crystal & space group & method & hole effective mass in the ab plane [m₀] \\
\hline
germanium tetrafluoride (GeF4) & No. 88 & ML-r²SCAN & 14.9 \\
RbKZn2P2 & No. 164 & ML-r2SCAN+rVV10 & 0.278 \\
CsPbCeCl6 & No. 163 & ML-r2SCAN+rVV10 & 48 \\
CaFeAlO4 & P4122 & ML-r2SCAN+U & 7.3 \\
Ba3Ca3In2N6 & No. 176 & ML-r²SCAN & 3.6 \\
K4Y3USe8 & No. 166 & ML-r2SCAN+rVV10 & 5.6 \\
K2Ga2Sb2O7 & P-3m1 & ML-r²SCAN & 7.1 \\
KRb4GeH6 & No. 139 & ML-r2SCAN+rVV10 & 1.48 \\
Sr3Ti2O8 & R-3m & ML-r2SCAN+U & 3.6 \\
NaAc2MoO6 & No. 148 & ML-r2SCAN+U & 8.0 \\
LaAgNi2F8 & No. 82 & ML-r²SCAN & 23.9 \\
CsNb3O6(TeO3)2 & No. 173 & ML-r²SCAN & 7.6 \\